Estimated by a model fitted to DFT

According to surrogate HSE06, an Al atom occupying a Ga site paired with N substituting for O in β-Ga2O3 has an energy gain upon Al_Ga(0) + N_O(0) → Al_Ga–N_O(0) of -0.21 eV.

At the estimated HSE06 level, Br in place of one O atom next to substitutional P on the O sublattice in rutile SnO2 shows a pair binding energy at total charge +2 of 0.21 eV.

At the surrogate HSE06 level, Ag on Si's site next to Ti on Si's site in diamond cubic Si shows a binding energy (positive if they attract) (Ag_Si(+1) + Ti_Si(0) → Ag_Si–Ti_Si(+1)) of 0.73 eV.

At the estimated HSE06 level, the first-neighbour pair formed by Cu at an interstitial site and Fe occupying one Hf site in polar orthorhombic HfO2 shows a pair binding energy at total charge -3 of 0.3 eV.

According to estimated HSE06, B on W's site next to Zr on W's site in 2H-WSe2 has a binding energy at E_F = mid-gap of 0.04 eV.

According to surrogate HSE06, the In_Cu-C_i pair in cuprite Cu2O has a reaction energy gain for In_Cu(+1) + C_i(0) → In_Cu–C_i(+1) of 0.25 eV.

At the estimated HSE06 level, an interstitial N atom immediately neighbouring Hf substituting for Si in alpha-quartz SiO2 shows a charge-neutral pair binding energy of 0.42 eV.

At the estimated HSE06 level, a nearest-neighbor pair of Y substituting for Zr and B on the Hf site in Hf0.5Zr0.5O2 in hafnia's polar orthorhombic form, with Hf and Zr in alternate (001) planes shows a pair binding energy for a Fermi level at mid-gap of 0.27 eV.

According to ML-predicted HSE06, a Cl_As substitution next to O on the As site in zinc-blende GaAs has a fixed-charge binding energy (q = 0) of 0.95 eV.

At the surrogate HSE06 level, Be substituting for Al immediately neighbouring Cl substituting for O in α-Al2O3 shows a binding energy (positive if they attract) (Be_Al(+2) + Cl_O(+1) → Be_Al–Cl_O(+3)) of 0.83 eV.

According to ML-HSE, a complex of vanadium at an interstitial site and a Ge monovacancy in alpha-quartz GeO₂ in P3₁21, trigonal has a binding energy (positive if they attract) (v_Ge(-1) + vanadium_i(+1) → v_Ge–vanadium_i(0)) of 5.57 eV.

According to ML-predicted HSE06, the B_Ga-P_i complex in zinc-blende GaP has an energy lowering upon pairing, B_Ga(0) + P_i(+1) → B_Ga–P_i(+1) of 0.84 eV.

According to estimated HSE06, the nearest-neighbour pair of an extra H atom between lattice sites and an interstitial Co atom in 4H-SiC in P63mc has an energy released by the reaction Co_i(+1) + H_i(0) → Co_i–H_i(+1) of 1.37 eV.

At the ML-HSE06 level, a complex of Cu at an interstitial site and one Bi atom in place of a host Ge atom at nearest-neighbour separation in zinc-blende SiGe (an ordered alloy) shows a binding energy for all-neutral constituents of 0.72 eV.

At the surrogate HSE06 level, the K-on-Zn substitution with a single Mg atom replacing Zn as its nearest neighbour in InGaZnO4 in P2/m (an ordered alloy) shows an energy lowering upon pairing, K_Zn(-1) + Mg_Zn(0) → K_Zn–Mg_Zn(-1) of 0.05 eV.

At the ML-predicted HSE06 level, Cl on N's site next to Sb on Ga's site in wurtzite GaN shows a binding energy (positive if they attract) (between neutral defects) of 0.73 eV.

According to estimated HSE06, a complex of the Na interstitial and one Na atom in an interstitial position at nearest-neighbour separation in cubic BAs in F-43m has a charge-conserving binding energy for Na_i(+1) + Na_i(+1) + 2 e⁻ → Na_i–Na_i(0) of 0.1 eV.

At the estimated HSE06 level, one Be atom in an interstitial position immediately neighbouring Cl at an interstitial site in tungstenite (WS2) in P63/mmc shows a pair binding energy for a Fermi level at mid-gap of 1.08 eV.

At the surrogate HSE06 level, one W atom in place of a host Ga atom next to the As-on-Ga substitution in zinc-blende GaSb shows a binding energy (positive if they attract) (As_Ga(+1) + W_Ga(+1) → As_Ga–W_Ga(+2)) of -0.03 eV.

At the ML-HSE06 level, a complex of chlorine replacing an arsenic atom and zirconium at an indium site in In0.5Ga0.5As, with In and Ga in alternate (001) planes (the real alloy is mostly random) shows a fixed-charge binding energy for Cl_As(+2) + Zr_In(+1) → Cl_As–Zr_In(+3) of -0.54 eV.

At the surrogate HSE06 level, Be on Mg's site next to Na on Mg's site in rock-salt MgO shows a reaction energy gain for Be_Mg(+1) + Na_Mg(-1) → Be_Mg–Na_Mg(0) of 0.83 eV.

At the estimated HSE06 level, the nearest-neighbour pair of the V_Ge defect and an extra C atom between lattice sites in α-Ge shows a binding energy (positive if they attract) (v_Ge(-2) + C_i(0) → v_Ge–C_i(-2)) of 2.38 eV.

According to ML-HSE06, the F_O substitutional defect as a nearest neighbour of interstitial Li in c-In2O3 has a neutral complex dissociation energy of -0.35 eV.

At the ML-predicted HSE06 level, a nearest-neighbor pair of a K_i interstitial and Al replacing an In atom in zinc-blende InP in F-43m shows a binding energy, neutral complex from neutral partners of 0.01 eV.